Note: every value here is a machine-learned estimate of the named method's result; none was calculated or measured. Some random noise has been added.

Here the pair dissociation energy (energy needed to split the neutral pair into isolated neutral defects) for a pair of adjacent defects in SiGe, ordered as zinc blende (the real alloy is random) comprising one Ca atom in place of a host Si atom and an extra Zn atom between lattice sites is given by estimated HSE06 as about 2.49 eV.
What does estimated HSE06 give for the pair binding strength (energy by which the neutral pair lies below its separate neutral constituents) of a single Mo atom replacing Ge in the first coordination shell of Ta at an interstitial site in Ge? 2.3 eV.
Result for substitutional P and the Ni-on-Ge substitution in adjacent positions in the Ge (Fd-3m) lattice, estimated HSE06 level, pair dissociation energy (energy needed to split the neutral pair into isolated neutral defects): about 1.8 eV.
System: interstitial Li adjacent to Sc at a site normally held by Ge in SiGe, ordered as zinc blende (the real alloy is random); functional: estimated HSE06; neutral-pair binding energy (positive when the pair is more stable than its separate neutral parts): 1.04 eV.
The cumulative binding energy obtained with estimated HSE06 for the vacancy-dopant cluster SbIn2V in germanium (remark: all defects neutral) is about 3.67 eV.
Estimated trapping energy (energy released when the neutral cluster binds one more neutral interstitial) for a vacancy whose nearest neighbours include one P in silicon after capturing an extra Co atom between lattice sites (estimated HSE06): 4.34 eV.
The estimated HSE06 number for the full dissociation energy (cost of separating the cluster into a vacancy and individual dopants, all neutral) of a vacancy whose nearest neighbours include three Te and one Si in germanium is 7.30 eV.
Estimated binding energy (neutral pair relative to its separate neutral parts, positive if bound) for SiGe (F-43m) with a single H interstitial sitting right next to the Ta-on-Si substitution (estimated HSE06): 1.57 eV.
Property: incremental binding energy (separate cluster and interstitial minus the combined complex, all neutral); system: a dopant-vacancy complex of composition BeV in Ge after capturing interstitial N; estimated HSE06 value: 4.0 eV.
The entry for substitutional P on the Ge site and Ru substituting for Ge in adjacent positions in the Ge (Fd-3m) lattice records the estimated HSE06 neutral-pair binding energy as 1.7 eV.
Note on an interstitial Fe atom adjacent to Au substituting for Ge in Ge (Fd-3m): binding energy (neutral pair relative to its separate neutral parts, positive if bound) with estimated HSE06 is 1.0 eV.
The estimated HSE06 data give the neutral binding energy (referenced to the two isolated neutral defects, positive if pairing is favoured) for substitutional Pd on the Ge site and As occupying one Ge site side by side in germanium as 2.0 eV.
This section concerns germanium containing substitutional Zr and substitutional Hf as nearest neighbours, whose neutral complex binding energy in estimated HSE06 is about 1.7 eV.
